Neural-network predictions:

orthorhombic NiSi (001) on monoclinic Ta2Se3 (10-1) / ML-r²SCAN+rVV10 (remark: this method failed a lab check) / interfacial work of separation 0.91 J/m2
tetragonal In (101) on InSe (0001) [P63/mmc] / ML-r²SCAN+rVV10 (remark: this method failed a lab check) / interfacial work of separation 0.33 J/m2
orthorhombic Nb2B3 (010) on cubic BAs (110) / ML-r²SCAN+rVV10 (remark: this method failed a lab check) / interfacial work of separation 3.09 J/m2
Fm-3m CoSi2(111) on I-42d CuInSe2(101) / ML-r²SCAN+rVV10 (remark: this method failed a lab check) / interfacial work of separation 1.15 J/m2
cubic SrTiO3 (100) on cubic SrTiO3 (100), lattice match 2 / ML-r²SCAN+rVV10 (remark: this method failed a lab check) / interfacial work of separation 2.73 J/m2
hexagonal TaB2 (10-11) on tetragonal MgF2 (110) / ML-r²SCAN+rVV10 (remark: this method failed a lab check) / interfacial work of separation 0.61 J/m2
Fm-3m VN(100) on Fm-3m TaN(100), fit 2 / ML-r²SCAN+rVV10 (remark: this method failed a lab check) / interfacial work of separation 2.50 J/m2
cubic VIr3 (111) on tetragonal TaRu (101), lattice match 3 / ML-r²SCAN+rVV10 (remark: this method failed a lab check) / interfacial work of separation 5.60 J/m2
orthorhombic TaNi3 (010) on cubic Cu (111) / ML-r²SCAN+rVV10 (remark: this method failed a lab check) / interfacial work of separation 4.03 J/m2
rhombohedral Ga2O3 (01-12) on monoclinic ZrO2 (11-1) / ML-r²SCAN+rVV10 (remark: this method failed a lab check) / interfacial work of separation 2.08 J/m2
orthorhombic SrRuO3 (100) on cubic Ag (100) / ML-r²SCAN+rVV10 (remark: this method failed a lab check) / interfacial work of separation 1.32 J/m2
cubic YH2 (111) on cubic PtIn2 (111) / ML-r²SCAN+rVV10 (remark: this method failed a lab check) / interfacial work of separation 1.40 J/m2
Im-3m W(110) on Pbam Bi2Al4O9(010) / ML-r²SCAN+rVV10 (remark: this method failed a lab check) / interfacial work of separation 1.58 J/m2
orthorhombic P (010) on rhombohedral PdCoO2 (0001) / ML-r²SCAN+rVV10 (remark: this method failed a lab check) / interfacial work of separation 3.23 J/m2
tetragonal Zr2Si (001) on cubic BeS (110) / ML-r²SCAN+rVV10 (remark: this method failed a lab check) / interfacial work of separation 1.85 J/m2
Ccce AuSn4(010) on P4/mmm MnGa(001) / ML-r²SCAN+rVV10 (remark: this method failed a lab check) / interfacial work of separation 2.37 J/m2
Pnma BaCO3(001) on P63/mmc Na3P(0001) / ML-r²SCAN+rVV10 (remark: this method failed a lab check) / interfacial work of separation 0.70 J/m2
F-43m ScAuSn(100) on P6/mmm YGa2(0001) / ML-r²SCAN+rVV10 (remark: this method failed a lab check) / interfacial work of separation 2.44 J/m2
cubic Y2O3 (110) on monoclinic Ga4GeO8 (20-1) / ML-r²SCAN+rVV10 (remark: this method failed a lab check) / interfacial work of separation 0.96 J/m2
Pnma Ni2Si(100) on Fm-3m Cu(111) / ML-r²SCAN+rVV10 (remark: this method failed a lab check) / interfacial work of separation 3.42 J/m2
Pnnm CaCl2(010) on P-1 HfZrO4(110) [baddeleyite (110)] / ML-r²SCAN+rVV10 (remark: this method failed a lab check) / interfacial work of separation 0.98 J/m2
Pbcm TlF(100) on P4/nmm ZrSiS(001) / ML-r²SCAN+rVV10 (remark: this method failed a lab check) / interfacial work of separation 0.30 J/m2
cubic CaF2 (110) on cubic BaSnO3 (100) / ML-r²SCAN+rVV10 (remark: this method failed a lab check) / interfacial work of separation 1.14 J/m2
cubic ZnSe (110) on cubic InAs (100) / ML-r²SCAN+rVV10 (remark: this method failed a lab check) / interfacial work of separation 0.52 J/m2
cubic RbCaF3 (100) on tetragonal AgAlS2 (110) / ML-r²SCAN+rVV10 (remark: this method failed a lab check) / interfacial work of separation 0.77 J/m2
cubic HoRh (111) on tetragonal SnF4 (001) / ML-r²SCAN+rVV10 (remark: this method failed a lab check) / interfacial work of separation 2.94 J/m2
rhombohedral AlF3 (0001) on tetragonal Ba3In2O6 (001) / ML-r²SCAN+rVV10 (remark: this method failed a lab check) / interfacial work of separation 0.76 J/m2
cubic Li3Sb (110) on orthorhombic PrScO3 (100) / ML-r²SCAN+rVV10 (remark: this method failed a lab check) / interfacial work of separation 1.42 J/m2
P4/mmm TiAl(001) on I-42m Zr3GeO8(101) / ML-r²SCAN+rVV10 (remark: this method failed a lab check) / interfacial work of separation 2.95 J/m2
cubic KF (100) on InSe (0001) [P-6m2] / ML-r²SCAN+rVV10 (remark: this method failed a lab check) / interfacial work of separation 0.20 J/m2
hexagonal NbSe2 (0001) on cubic BaZrO3 (100) / ML-r²SCAN+rVV10 (remark: this method failed a lab check) / interfacial work of separation 0.54 J/m2
rhombohedral NaYS2 (10-11) on cubic Sr3BiN (100), lattice match 2 / ML-r²SCAN+rVV10 (remark: this method failed a lab check) / interfacial work of separation 0.99 J/m2